ML estimates for materials that may not exist (not simulated directly)

ML-HSE06 run on CoBeSi (I4mm, tetragonal) finished: predicted band gap = 0.00 eV
ML-HSE06 run on Mg7Ag16HgSe16 (P21) finished: predicted band gap = 1.21 eV
ML-QSGW run on NiB6As5P2 (C2/m, monoclinic) finished: predicted band gap = 0.94 eV
ML-HSE06 run on KBa2Mg2SiS4 (I-4, tetragonal) finished: predicted band gap = 2.07 eV
ML-G0W0 with spin-orbit coupling run on Cs2KInAsS5 (C2/c, monoclinic) finished: predicted band gap = 3.54 eV
ML-HSE06 run on La3Sc5O12 (Ia-3d, cubic) finished: predicted band gap = 5.36 eV
ML-HSE06 run on Ca2ZrNiO6 (Pnma, orthorhombic) finished: predicted band gap = 2.09 eV
ML-G0W0 with spin-orbit coupling run on RbYZnSe3 (Cmcm, orthorhombic) finished: predicted band gap = 3.72 eV
ML-HSE06 run on Sb2B3C3TeBr (P21, monoclinic) finished: predicted band gap = 1.04 eV
ML-HSE06 run on La5Se2O12 (C2/m) finished: predicted band gap = 0.65 eV
ML-HSE06 run on RbK(OH)Br (P21/m) finished: predicted band gap = 5.03 eV
ML-HSE06 run on LuHgFeO4 (C2/m, monoclinic) finished: predicted band gap = 2.90 eV
ML-HSE06 run on Y4As3S (I4/mmm) finished: predicted band gap = 0.00 eV
ML-HSE06 run on CuTa2S4 (Fd-3m, cubic) finished: predicted band gap = 0.00 eV
ML-HSE06 run on Rb2IrF6 (P-3m1) finished: predicted band gap = 2.12 eV
ML-HSE06 run on Ti3V8W4Se14S16 (I-4, tetragonal) finished: predicted band gap = 0.77 eV